{"compound": "Ba₅Sb₄ (100) [Cmce] grown on AgCl (100) [Fm3̄m]", "method": "ML-r2SCAN+rVV10 with HSE06 band edges", "valence-band offset (Ba₅Sb₄ minus AgCl) [eV]": 1.8}
{"compound": "Pt (001)/B₂O₃ (011̄1) interface", "method": "ML-r2SCAN+rVV10 with HSE06 band edges", "Ec − EF at the interface [eV]": 4.1}
{"compound": "a-Ge₀.₂₁As₀.₃₆Te₀.₁Se₀.₃₃", "method": "an ML model of a learned potential", "specific mass [g/cm3]": 4.5}
{"compound": "Hf₂S (0001) [P6₃/mmc] on SiC (110) [F4̄3m]", "method": "ML-r2SCAN+rVV10 with HSE06 band edges", "remark": "this method failed a lab check", "Ec − EF at the interface [eV]": 0.5}
{"compound": "P63/m Si3N4(0001) on Ibam SiSe2(010)", "method": "ML-r2SCAN+rVV10 with HSE06 band edges", "valence-band offset (Si₃N₄ minus SiSe₂) [eV]": 0.8}
{"compound": "C12H14PdO7Se2", "space_group": "C2/c", "method": "ML-HSE", "predicted E_gap [eV]": 3.0}
{"compound": "Mg₁₄CrZn", "space_group": "P6̄m2", "method": "ML-r²SCAN", "shear modulus G [GPa]": 23}
{"compound": "InSbSe", "space_group": "Cm", "system": "selenium on the indium site", "method": "ML-r2SCAN+rVV10 with HSE06 band edges", "remark": "further charges may be stable", "(0/1-) charge transition level above the VBM [eV]": 0.6}
{"compound": "Pb (001)/BaO (110) interface", "method": "ML-r2SCAN+rVV10", "remark": "this method failed a lab check", "W_sep [J/m²]": 0.8}
{"compound": "TiAg₅Hg", "space_group": "P2₁/m", "method": "an ML model of the bands' velocities (r2SCAN, with PBEsol's spin-orbit correction)", "r2SCAN plasma frequency [eV]": 3.3}
{"compound": "Au2GaBi", "space_group": "Pmmn", "method": "ML-r²SCAN", "incompressibility [GPa]": 84}
{"compound": "Y₅ZrAl₃Si₆", "space_group": "Cmmm", "method": "ML-r²SCAN", "incompressibility [GPa]": 95}
{"compound": "Si₃Se₂", "space_group": "I4₁/amd", "method": "ML-r2SCAN+rVV10", "incompressibility [GPa]": 45}
{"compound": "CrP₂ deposited on ZnO (101̄0)", "method": "ML-r2SCAN with HSE06 band edges", "remark": "this method failed a lab check", "Ec − EF at the interface [eV]": 0.0}
{"compound": "FrScO₂", "space_group": "Pnma", "method": "ML-HSE", "predicted E_gap [eV]": 4.6}
{"compound": "HfTe₂", "space_group": "P3̄", "method": "ML-r2SCAN+rVV10", "remark": "without LO-TO splitting", "highest Γ-point phonon frequency [cm-1]": 185}
{"compound": "a-Si-H (21 at.% H, balance Si, 2.196 g/cc)", "method": "ML-r2SCAN+rVV10", "remark": "a learned potential made the glass", "formation energy per atom [eV/atom]": 0.2}
{"compound": "Ru₈BeGa₂₃", "space_group": "C2/m", "method": "ML-r²SCAN", "incompressibility [GPa]": 129}
{"compound": "interface of InₓGa₁₋ₓAs (x = 0.125) with ZnSe on a (001) GaAs substrate", "method": "ML-HSE06 + SOC", "remark": "this method failed a lab check", "valence-band offset (In₀.₁₂₅Ga₀.₈₇₅As minus ZnSe) [eV]": 1.0}
{"compound": "Tl2CoSe2", "space_group": "Ibam", "method": "ML-r2SCAN+rVV10", "effective mass of holes [mₑ]": 0.9}
{"compound": "Sc₄BiAsP₂", "space_group": "P6̄m2", "method": "ML-r²SCAN", "incompressibility [GPa]": 89}
{"compound": "SeO₃", "space_group": "R3̄c", "system": "(011̄2) surface plane, from the bulk band edges", "method": "ML-HSE", "IP [eV]": 10.6}
{"compound": "MoO₂ (101̄) [P2₁/c] on Ca₄Al₆O₁₃ (100) [I4̄3m]", "method": "ML-r2SCAN+rVV10 with HSE06 band edges", "remark": "this method failed a lab check", "Ec − EF at the interface [eV]": 3.1}
{"compound": "ML HfS₂ in contact with Cu (111)", "method": "ML-r2SCAN+rVV10", "work of adhesion W_adh for rigid separation [J/m²]": 1.0}
{"compound": "Tl₂InTe₂S₇", "space_group": "C2/m", "method": "ML-r2SCAN+rVV10", "E_f [eV/atom]": -0.3}
{"compound": "SrRh₂Ir", "space_group": "R3̄m", "method": "ML-GGA-PBEsol", "predicted E_gap [eV]": 0.0}
{"compound": "interface of SrSnO₃ with Sr₀.₅Pb₀.₅Sn₀.₅Ti₀.₅O₃ on a (001) LaLuO₃ substrate", "method": "an ML model of a dielectric-dependent hybrid + SOC", "remark": "this method failed a lab check", "conduction-band offset (Sr₀.₅Pb₀.₅Sn₀.₅Ti₀.₅O₃ minus SrSnO₃) [eV]": 0.9}
{"compound": "Cu2H15C22BrN8", "space_group": "P63/m", "method": "ML-HSE06 with spin-orbit coupling where it matters, over all directions", "me* [mₑ]": 3}
{"compound": "Ga₂AlN₃", "space_group": "P2", "system": "neutral nitrogen vacancy defect, N-rich", "method": "ML-r²SCAN", "formation energy E_f [eV]": 4.5}
{"compound": "ordered Mg₀.₅Zn₀.₅BeO₂", "space_group": "Pna2₁", "system": "beryllium-site aluminum", "method": "an ML model of the study of a defect (r2SCAN, against HSE06's band edges)", "remark": "further charges may be stable", "E_form (mid-gap Fermi level, growth conditions favoring the defect) [eV]": -0.2}
{"compound": "NaAgAl₂Se₄", "space_group": "R3̄m", "method": "ML-r²SCAN", "shear modulus G [GPa]": 23}
{"compound": "ZnGeO₂", "space_group": "P2₁", "system": "(100) surface plane", "method": "ML-r2SCAN+U", "γ_surf [J/m²]": 0.4}